ZnGeO3(0001) covered by Ta2C(0001) | ML-r²SCAN+rVV10 (remark: this method failed a lab check) | work of separation W_sep: 2.02 J m⁻²
CoPt(001) covered by InSiTe3(0001) | ML-r²SCAN+rVV10 (remark: this method failed a lab check) | work of separation W_sep: 1.97 J m⁻²
I4/mmm In(101) on P4/nmm ZrSiSe(001) | ML-r²SCAN+rVV10 (remark: this method failed a lab check) | work of separation W_sep: 0.51 J m⁻²
BaGeO3(001) covered by Li(110) | ML-r²SCAN+rVV10 (remark: this method failed a lab check) | work of separation W_sep: 0.73 J m⁻²